# Estimates from a network trained on simulations for materials that may not exist (not calculations)

When monolayer α-In2Se3 (octahedral In down) on TiC(100) is calculated with ML-r²SCAN+rVV10 with HSE06 band edges (remark: this method failed a lab check), the n-SBH is -0.37 eV.
When SnSe$_{2}$ monolayer in contact with Cu(110) is calculated with ML-r²SCAN+rVV10 with HSE06 band edges (remark: this method failed a lab check), the n-SBH is 0.22 eV.
When GeS monolayer in contact with HfTe$_{2}$ is calculated with ML-r²SCAN+rVV10 with HSE06 band edges (remark: this method failed a lab check), the n-SBH is 1.72 eV.
When InSe monolayer in contact with ZrSiSe is calculated with ML-r²SCAN+rVV10 with HSE06 band edges (remark: this method failed a lab check), the n-SBH is 0.83 eV.
We ran ML-r²SCAN+rVV10 with HSE06 band edges on α-In$_{2}$Se$_{3}$ monolayer (tetrahedral In down) in contact with HfSiS (remark: this method failed a lab check) and found that its n-SBH is 0.68 eV.
We ran ML-r²SCAN+rVV10 with HSE06 band edges on PdS$_{2}$ monolayer in contact with Nb$_{2}$CS$_{2}$ (remark: this method failed a lab check) and found that its n-SBH is 1.51 eV.
We ran ML-r²SCAN+rVV10 with HSE06 band edges on h-BN monolayer in contact with Nb$_{2}$CS$_{2}$ (remark: this method failed a lab check) and found that its n-SBH is 3.98 eV.
When monolayer MoSi2N4 on Ni(100) is calculated with ML-r²SCAN+rVV10 with HSE06 band edges (remark: this method failed a lab check), the n-SBH is 0.01 eV.
We ran ML-r²SCAN+rVV10 with HSE06 band edges on PbI$_{2}$ monolayer in contact with Ir(111) (remark: this method failed a lab check) and found that its n-SBH is 0.38 eV.
We ran ML-r²SCAN+rVV10 with HSE06 band edges on HfSe$_{2}$ monolayer in contact with PdTe$_{2}$ (remark: this method failed a lab check) and found that its n-SBH is 0.27 eV.
We ran ML-r²SCAN+rVV10 with HSE06 band edges on monolayer PdSe2 on HfSiS (remark: this method failed a lab check) and found that its n-SBH is 1.02 eV.
When InSe monolayer in contact with TiSe$_{2}$ is calculated with ML-r²SCAN+rVV10 with HSE06 band edges (remark: this method failed a lab check), the n-SBH is 1.34 eV.
We ran ML-r²SCAN+rVV10 with HSE06 band edges on monolayer MoS2 on RuO2(110) (remark: this method failed a lab check) and found that its n-SBH is 1.17 eV.
When Bi$_{2}$Te$_{3}$ monolayer in contact with Sn(100) is calculated with ML-r²SCAN+rVV10 with HSE06 band edges (remark: this method failed a lab check), the n-SBH is -0.65 eV.
We ran ML-r²SCAN+rVV10 with HSE06 band edges on monolayer ZrS2 on Mo(111) (remark: this method failed a lab check) and found that its n-SBH is 0.53 eV.
We ran ML-r²SCAN+rVV10 with HSE06 band edges on SnS monolayer in contact with Ga(010) (remark: this method failed a lab check) and found that its n-SBH is 0.89 eV.